Estimates from a network trained on simulations for known or invented materials (not first-principles results):

According to ML-DFT (r2SCAN), HoNi2B2C (space group I4/mmm) has an interband ε2 (5 eV) of 5.65.
According to ML-DFT (r2SCAN), La₃Rh₂Ga₉ (space group Immm, No. 71) has an interband ε2 (5 eV) of 10.0.
At the ML-DFT (r2SCAN) level, La₄Y₃Mg (space group P4/mmm, No. 123) shows an interband ε2 (5 eV) of 3.37.
At the ML-DFT (r2SCAN) level, Sc2CoIrB2N2 (space group P-4m2) shows an interband ε2 (5 eV) of 7.12.
At the ML-DFT (r2SCAN) level, Y₄GaSnGe₄ (space group P6₃/mmc, No. 194) shows an interband ε2 (5 eV) of 8.9.
At the ML-DFT (r2SCAN) level, Ga8Ge (space group I4/mmm) shows an interband ε2 (5 eV) of 1.06.
According to ML-DFT (r2SCAN), AgIn₄Ga (space group I4/mcm, No. 140) has an interband ε2 (5 eV) of 1.74.
According to ML-DFT (r2SCAN), BaMgAuSn (space group F4̄3m, No. 216) has an interband ε2 (5 eV) of 4.77.
According to ML-r2SCAN+rVV10, PdBi (space group P4/nmm, No. 129) has an interband ε2 (5 eV) of 6.74.
At the ML-DFT (r2SCAN) level, AgAu₆Ga₂ (space group Immm, No. 71) shows an interband ε2 (5 eV) of 4.63.
At the ML-DFT (r2SCAN) level, Cd₂Au₇Al₃ (space group P2/m, No. 10) shows an interband ε2 (5 eV) of 3.95.
At the ML-DFT (r2SCAN) level, LaTiSi₃ (space group P6₃/mmc, No. 194) shows an interband ε2 (5 eV) of 12.0.